Approximate values: calculated results with some random noise added.

The approximate HSE06 data give the metastable (+2/+3) level's depth below the conduction band minimum for an O monovacancy next to an interstitial H atom in rutile TiO2 (remark: sensitive to the host's soft mode; v_O–H_i(+3) may not be converged) as about 0.84 eV.
The approximate r2SCAN functional places the metastable (−3/−2) level relative to the valence band maximum for interstitial O next to interstitial O in monoclinic ZrO2 (P21/c) at about 2.04 eV.
Question: For Ti on Si's site next to a vacancy of C in 4H-SiC (P63mc), what is the complex binding energy (E_F at midgap, isolated defects minus complex) in approximate HSE06? Answer: about 1.6 eV.
Here the complex binding energy (E_F at the VBM, isolated defects minus complex) for Mg on the Zn site next to N on the O site in monoclinic ZnGaInO4 (P2/m, long-range-ordered alloy) (remark: Mg_Zn–N_O(+5) has rearranged away from the named sites; Mg_Zn–N_O(+5) may not be converged; N_O(+5) may not be converged) is given by approximate HSE06 as about -0.47 eV.
Approximate HSE06 interface segregation energy with respect to a bulk-like site in GaAs for Se in place of As at the interface of Al0.25Ga0.75As on GaAs(001) (1.56×10¹⁴ per cm²): -0.08 eV.
The approximate HSE06 value of the complex binding energy (neutral defects, isolated defects minus complex) for Al on the Zr site next to F on the O site in monoclinic ordered Hf0.5Zr0.5O2 (Pc, long-range-ordered alloy) is about 5.03 eV.
The approximate r2SCAN prediction for the E_m (3D) of Mg interstitial migration in 3C-SiC (F-43m, q = +2) is 2.79 eV.
Here the E_m (3D) for vacancy-assisted diffusion of substitutional Cd on Zn sites in zinc-blende ZnSe (F-43m, q = -2) is given by approximate r2SCAN as about 1.50 eV.
For reference, the approximate HSE06 complex binding energy (neutral defects, isolated defects minus complex) for Ga on the Si site next to P on the Si site in zinc-blende Si0.5Ge0.5 (long-range-ordered alloy) (remark: Ga_Si–P_Si(0) can rearrange into a lower defect; P_Si(+1) can rearrange into a lower defect) is 0.7 eV.
System: N on the O site next to W on the Hf site in monoclinic ordered Hf0.5Zr0.5O2 (Pc, long-range-ordered alloy) (remark: N_O–W_Hf(+5) may not be converged; a level of N_O–W_Hf may be missing); functional: approximate HSE06; metastable (+4/+5) level relative to the valence band maximum: 1.69 eV.
The approximate r2SCAN number for the activation barrier for 3D migration (upper bound) of Ga interstitial migration in wurtzite AlN (P6_3mc, q = +1) is 1.98 eV.
With the approximate PBE0 functional, the complex binding energy ((N_{O}–Si_{Y})× formed from N_{O}′ + Si_{Y}•, isolated defects minus complex) for N on the O site next to Si on the Y site in cubic Y2O3 (Ia-3) works out to 0.81 eV.
We report the approximate HSE06 (VASP, unrelaxed) energy change on segregation from the bulk for Se for Si in plane 3 (site 2, with 1 Ge and 3 Si as neighbours) at a contact of amorphous Ti0.33(Si,Ge)0.67 on Si0.5Ge0.5, sample 4 as -0.2 eV.
